* Pa-3 PtAs2(100) on P63/m Ba4Ta2O9(10-10): ML-r2SCAN+rVV10 with HSE06 band edges valence band lineup (PtAs2 measured from Ba4Ta2O9) 1.50 eV
* P-3m1 Ho2O2Se(01-11) on Fm-3m Li2S(111), fit 2: ML-r2SCAN+rVV10 with HSE06 band edges (remark: 4f levels left out) valence band lineup (Ho2O2Se measured from Li2S) 0.65 eV
* R-3m Ba3Nb2O8(0001) on P63/mmc K3P(0001): ML-r2SCAN+rVV10 with HSE06 band edges valence band lineup (Ba3Nb2O8 measured from K3P) -3.85 eV
* LaGaO3 (110) [Pnma]/La2O3 (01-11) [P-3m1] interface: ML-r2SCAN+rVV10 with HSE06 band edges valence band lineup (LaGaO3 measured from La2O3) -0.69 eV
* C2/c VS4(11-1) on P63/mmc WSe2(0001), fit 2: ML-r2SCAN+rVV10 with HSE06 band edges valence band lineup (VS4 measured from WSe2) -0.47 eV
* Y6WO12 (01-12) [R-3]/BaHBr (001) [P4/nmm] interface: ML-r2SCAN+rVV10 with HSE06 band edges valence band lineup (Y6WO12 measured from BaHBr) -0.99 eV
* ZnIn2Te4 (100) [I-4]/Bi2Al4O9 (100) [Pbam] interface: ML-r2SCAN+rVV10 with HSE06 band edges valence band lineup (ZnIn2Te4 measured from Bi2Al4O9) 0.40 eV
* CaF2 (110) [Fm-3m]/InAs (110) [F-43m] interface: ML-r2SCAN+rVV10 with HSE06 band edges valence band lineup (CaF2 measured from InAs) -5.32 eV